Estimated by a model fitted to DFT

| Crystal | Theory | Work of separation [J/m²] |
|---|---|---|
| tetragonal AgAlSe2(101) on an orthorhombic Sb2Se3(100) substrate | ML-estimated r2SCAN+rVV10 | 0.25 |